Surrogate-model predictions

4H-SiC, Mn on C's site next to N on C's site by ML-estimated HSE06 -> pair binding energy (positive means attraction) for (Mn<sub>C</sub>-N<sub>C</sub>)<sup>×</sup> from Mn<sub>C</sub>′ + N<sub>C</sub><sup>•</sup> 0.84 eV
cubic Y2O3 (space group Ia-3), Ge on Y's site next to Zn on Y's site by surrogate HSE06 -> pair binding energy (positive means attraction) for (Ge<sub>Y</sub>-Zn<sub>Y</sub>)<sup>×</sup> from Ge<sub>Y</sub><sup>•</sup> + Zn<sub>Y</sub>′ 0.71 eV
monoclinic HfO2 (space group P21/c), vacancy of Hf next to interstitial O by ML-predicted HSE06 -> pair binding energy (positive means attraction) for (V<sub>Hf</sub>-O<sub>i</sub>)′′ from V<sub>Hf</sub>′′ + O<sub>i</sub><sup>×</sup> 2.07 eV
α-Al<sub>2</sub>O<sub>3</sub>, P<sub>O</sub>-Li<sub>Al</sub> associate by ML-HSE06 -> pair binding energy (positive means attraction) for (Li<sub>Al</sub>-P<sub>O</sub>)<sup>•</sup> from Li<sub>Al</sub>′′ + P<sub>O</sub><sup>•••</sup> 3.84 eV
2H-WSe2 (space group P63/mmc), P on Se's site next to interstitial vanadium (V, which isn't a vacancy) by ML-HSE06 -> pair binding energy (positive means attraction) for (P<sub>Se</sub>-vanadium<sub>i</sub>)<sup>×</sup> from P<sub>Se</sub>′ + vanadium<sub>i</sub><sup>•</sup> 0.75 eV
zincblende GaAs, H<sub>i</sub>-F<sub>i</sub> associate by ML-HSE06 -> pair binding energy (positive means attraction) for Fermi energy at the valence band edge 0.51 eV
zincblende ZnSe (space group F-43m), Mn<sub>i</sub>-Li<sub>Zn</sub> associate by surrogate HSE06 -> pair binding energy (positive means attraction) for (Li<sub>Zn</sub>-Mn<sub>i</sub>)<sup>×</sup> from Li<sub>Zn</sub>′ + Mn<sub>i</sub><sup>•</sup> 0.75 eV
quartz (SiO<sub>2</sub>) (space group P3<sub>2</sub>21), K<sub>i</sub>-K<sub>i</sub> associate by ML-predicted HSE06 -> pair binding energy (positive means attraction) for Fermi energy at mid-gap -0.95 eV
bixbyite In2O3 (space group Ia-3), Sb on In's site next to a vacancy of O by ML-estimated HSE06 -> pair binding energy (positive means attraction) for (Sb<sub>In</sub>-V<sub>O</sub>)<sup>•••</sup> from Sb<sub>In</sub><sup>••</sup> + V<sub>O</sub><sup>•</sup> -0.78 eV
cubic BAs, Nb<sub>B</sub>-Na<sub>B</sub> associate by ML-predicted HSE06 -> pair binding energy (positive means attraction) for (Na<sub>B</sub>-Nb<sub>B</sub>)<sup>×</sup> from Na<sub>B</sub>′ + Nb<sub>B</sub><sup>•</sup> 1.43 eV
zircon (ZrSiO<sub>4</sub>), Be<sub>Si</sub>-Ba<sub>Zr</sub> associate by surrogate HSE06 -> pair binding energy (positive means attraction) for (Ba<sub>Zr</sub>-Be<sub>Si</sub>)′′′′ from Ba<sub>Zr</sub>′′ + Be<sub>Si</sub>′′ -1.2 eV
c-Si, Li<sub>i</sub>-O<sub>Si</sub> associate by ML-estimated HSE06 -> pair binding energy (positive means attraction) for (O<sub>Si</sub>-Li<sub>i</sub>)<sup>•</sup> from O<sub>Si</sub><sup>×</sup> + Li<sub>i</sub><sup>•</sup> 0.9 eV
wurtzite GaN (space group P63mc), Te on N's site next to interstitial Ga by ML-predicted HSE06 -> pair binding energy (positive means attraction) for neutral pair from neutral constituents 0.09 eV
wurtzite BeO, Si<sub>Be</sub>-I<sub>O</sub> associate by estimated HSE06 -> pair binding energy (positive means attraction) for (I<sub>O</sub>-Si<sub>Be</sub>)<sup>•</sup> from I<sub>O</sub><sup>•</sup> + Si<sub>Be</sub><sup>×</sup> 1.37 eV
sinoite (Si<sub>2</sub>N<sub>2</sub>O), Co<sub>i</sub>-Cl<sub>i</sub> associate by ML-estimated HSE06 -> pair binding energy (positive means attraction) for (Cl<sub>i</sub>-Co<sub>i</sub>)<sup>•</sup> from Cl<sub>i</sub><sup>×</sup> + Co<sub>i</sub><sup>•</sup> 1.05 eV
zincblende Si<sub>0.5</sub>Ge<sub>0.5</sub> (space group F-43m), C<sub>Ge</sub>-C<sub>Ge</sub> associate, an ordered alloy by surrogate HSE06 -> pair binding energy (positive means attraction) for (C<sub>Ge</sub>-C<sub>Ge</sub>)<sup>×</sup> from C<sub>Ge</sub><sup>×</sup> + C<sub>Ge</sub><sup>×</sup> -0.45 eV